Neural-network predictions for possibly hypothetical materials (not simulated directly).

Crystal; Space group; Case; Functional; Remark; Result
Ta₃ScHf₂C₆; P3m1; -; ML-r2SCAN meta-GGA; -; bulk modulus K 274 GPa
TiAl(101)/PbWO₄(001) (scheelite structure) interface; -; -; ML-r2SCAN+rVV10 with HSE06 band edges; -; electron Schottky barrier 1.1 eV
Mo₅B₆; Cmmm; (131) face; ML-RPBE; -; DFT-RPBE COOH adsorption energy -0.7 eV
NiFe₂Y₅; P3m1; -; ML-r2SCAN meta-GGA; -; bulk modulus K 50 GPa
TiNi on BAs(001); -; -; ML-r2SCAN meta-GGA; -; areal energy density of the interface 0.5 J/m^2
BiPrCs₂Se₄; P2/m; -; ML-r2SCAN meta-GGA; -; m_e* 0.4 m0
InAs/In₀.₁₈₇₅Al₀.₈₁₂₅As₀.₃₇₅Sb₀.₆₂₅ heterostructure, (110) orientation, at the in-plane lattice constant of GaSb; -; -; ML-HSE06 + SOC; this method failed a lab check; valence band step from In₀.₁₈₇₅Al₀.₈₁₂₅As₀.₃₇₅Sb₀.₆₂₅ to InAs -0.1 eV
Ba₃Ge₂B₆O₁₆; P1̄; -; ML-r2SCAN meta-GGA; -; electronic contribution to the dielectric constant 2.9
a-Nb₀.₅₉Ta₀.₂₉Si₀.₁₂Ox; -; -; ML-r2SCAN+rVV10; a learned potential made the glass; energy of formation ΔE_f -2.9 eV/atom
amorphous SiO₂/HfO₂ with a mixed-oxide dipole layer (50% Li, 50% V); -; -; ML-r2SCAN meta-GGA; "a learned potential made the glass; this method failed a lab check; the HfO2 is largely crystalline"; shift in threshold voltage -0.72 V
CsNbB2O6; Pmn21; W on Nb's site; ML-r2SCAN with HSE06 band edges; further charges may be stable; transition level ε(−1/0) measured from the VBM 4.3 eV
Fe₃Ge deposited on diamond(001); -; -; ML-r2SCAN with HSE06 band edges; this method failed a lab check; electron Schottky barrier 4.2 eV
Mg3Al7Si6As15; P4/nmm; -; ML-r2SCAN meta-GGA; without LO-TO splitting; highest phonon wavenumber at q = 0 (without LO–TO splitting) 477 cm⁻¹
amorphous Ga7Si7Te63Se23; -; -; ML-r2SCAN+rVV10; a learned potential made the glass; elastic modulus 19 GPa
Al3Au on amorphous ZrO2; -; -; ML-r2SCAN meta-GGA; "a learned potential made the glass; this method failed a lab check"; Φ_m,eff 3.6 eV
L10 MnPt(101)/InSe(0001) (P6̄m2) stack; -; -; ML-r2SCAN+rVV10 with HSE06 band edges; this method failed a lab check; electron Schottky barrier -0.1 eV
amorphous tellurium strontium oxynitride (Te₀.₇₁Sr₀.₂₉O₁.₃₀₈N₀.₂₆₈); -; -; an ML model of a learned potential; -; density 4.6 g cm⁻³
GaTiAl₂; Fm3̄m; (331) face; ML-r2SCAN meta-GGA; -; surface energy γ 1.1 J/m^2
In0.5625Al0.1875Ga0.25As/In0.9375Al0.0625As on InP(001); -; -; ML-HSE06 + SOC; this method failed a lab check; conduction band step from In₀.₅₆₂₅Al₀.₁₈₇₅Ga₀.₂₅As to In₀.₉₃₇₅Al₀.₀₆₂₅As -0.2 eV
bcc Li(100)/cubic MgSe₂(100) interface; -; -; ML-r2SCAN+rVV10; this method failed a lab check; work of interfacial separation 2.8 J/m^2
amorphous boron aluminum silicon oxynitride (B₀.₃₇Al₀.₃₆Si₀.₂₇O₀.₆₅₄N₀.₆₅₄); -; -; ML-r2SCAN meta-GGA; a learned potential made the glass; ε_s 7.0
SrAl2S4; Cccm; (001) surface, from the bulk band edges; ML-HSE06 hybrid DFT; -; VBM depth below vacuum 5.2 eV
Co with Br in solid solution (400 K); -; -; ML-r2SCAN meta-GGA; -; free energy of solute segregation to grain boundaries -1.3 eV
ZnCuPr; P6₃mc; (101̄0) face; ML-RPBE; -; DFT-RPBE adsorption energy E_ads of H -0.5 eV